To the reader: each result here is what a machine-learned model estimates the named functional would give, not a calculation or measurement. Some random noise has been added.

ML-estimated r2SCAN predicts the relaxed separation work (lower of the values for leaving the impurity on the film or on the substrate) for a layer of W(110) on a substrate of MoN(10-11) with 2.3e14 C atoms per square centimetre sandwiched between them (remark: not checked against measurements) to be 3.65 J m⁻².
Entry for a niobium–carbon defect pair (Nb_i–C_i) in zinc(II) selenide: ML-estimated HSE06 association energy (neutral pair from neutral constituents, positive = bound) = 4.4 eV.
Property: complex binding energy (positive means attraction) for neutral pair from neutral constituents; system: a vanadium interstitial next to a C interstitial in zircon (ZrSiO₄); ML-estimated HSE06 value: 4.51 eV.
For the first-neighbour pair formed by a single W adatom and substitutional O on the S site in ML MoS2, the neutral-pair binding energy expected from ML-estimated HSE06 is 1.5 eV.
Evaluating the interfacial segregation energy (energy at the preferred interface site, taking the semiconductor interior as zero) for the VGe2/Si(111) heterointerface hosting substitutional B on the Si site (remark: an idealized interface) with ML-estimated r2SCAN gives about -1.2 eV.
With ML-estimated HSE06, the E_b for neutral defects (energy cost of separating the pair) for Bi on In's site next to interstitial H in CuAu-I ordered InGaAs2 (P-4m2, an ordered alloy) is 0.7 eV.
For the Ir(111)/Pd2Si(11-21) interface after the addition of C at 1/4 monolayer coverage (remark: not checked against measurements), the relaxed interfacial work of separation expected from ML-estimated r2SCAN is about 2.52 J m⁻².
Using ML-estimated r2SCAN, we find that the film-substrate work of separation (including relaxation, with the impurity remaining on the surface where it is more stable) for Pt-terminated PtCoO2(0001) coated with Ir(111), with Cl at 0.43 monolayer coverage at the boundary (remark: not checked against measurements) is 0.3 J m⁻².
